Estimated by a model fitted to DFT

Compound & Method & Remark & Result \\
\hline
P-3m1 SiTe2(01-11) on Pm-3m TlBr(110) & ML-r2SCAN+rVV10 & this method failed a lab check: work of separation & work of separation (WoS) 0.2 J m-2 \\
orthorhombic ZrPtGe(101) on rhombohedral Al6Ge5(10-11) & ML-r2SCAN+rVV10 & this method failed a lab check: work of separation & work of separation (WoS) 2.5 J m-2 \\
rhombohedral Ca2PI(10-14) on tetragonal thorium oxytelluride (001) & ML-r2SCAN+rVV10 & - & work of separation (WoS) 0.3 J m-2 \\
L12 ThRh3(100) on tetragonal NbRu(111) & ML-r2SCAN+rVV10 & - & work of separation (WoS) 5.7 J m-2 \\
P42/mnm RuO2(101) on P63/mmc MoTe2(0001) & ML-r2SCAN+rVV10 & this method failed a lab check: work of separation & work of separation (WoS) 0.4 J m-2 \\
tetragonal TiAlN2(110) [rock salt (100)] on hexagonal niobium diselenide (0001) & ML-r2SCAN+rVV10 & - & work of separation (WoS) 1.6 J m-2 \\
monoclinic zirconium tritelluride (001) on Cu3Au-type VIr3(100) & ML-r2SCAN+rVV10 & - & work of separation (WoS) 2.3 J m-2 \\
Cmcm Hf3AlN(001) on I4/mcm W5Si3(101) & ML-r2SCAN+rVV10 & - & work of separation (WoS) 4.4 J m-2 \\
hexagonal hafnium diboride (10-11) on pyrite-type palladium diarsenide (110) & ML-r2SCAN+rVV10 & - & work of separation (WoS) 2.4 J m-2 \\
C2/m Ga4GeO8(001) on I-4 ZnIn2Te4(100) & ML-r2SCAN+rVV10 & - & work of separation (WoS) 0.3 J m-2 \\
ε-Ni3N(10-11) on hexagonal close-packed osmium(10-11) & ML-r2SCAN+rVV10 & - & work of separation (WoS) 5.2 J m-2 \\
tetragonal Ba2Nb5O9(001) on hexagonal tungsten diboride (10-12) & ML-r2SCAN+rVV10 & - & work of separation (WoS) 2.2 J m-2 \\
vanadium(110) on a TiSi-ended pentatitanium trisilicide (0001) (Mn5Si3 structure) substrate & ML-r2SCAN+rVV10 & this method has passed no lab check, and failed one on pairs that react & interfacial cleavage energy 4.5 J m-2 \\
orthorhombic yttrium fluoride (010) on cubic zinc telluride (110) & ML-r2SCAN+rVV10 & - & work of separation (WoS) 0.3 J m-2 \\
orthorhombic Pd3S(111) on cubic sodium fluoride (100) & ML-r2SCAN+rVV10 & this method failed a lab check: work of separation & work of separation (WoS) 0.6 J m-2 \\
Pm-3m HoMg(100) on I4/mcm W2B(001) & ML-r2SCAN+rVV10 & - & work of separation (WoS) 3.9 J m-2 \\